Crystal	Functional	Remark	Hole barrier from the first layer into the second layer [eV]
β-Al0.75In0.5Ga0.75O3/β-Ga1.5Al0.5O3 heterostructure grown on β-Al0.5Ga1.5O3(010)	an ML model of a dielectric-dependent hybrid+SOC	this method failed a lab check	0.02
Ag0.5K0.5SbO3/SrSnO3 heterostructure grown on SrTiO3(001)	an ML model of a dielectric-dependent hybrid+SOC	this method failed a lab check	1.14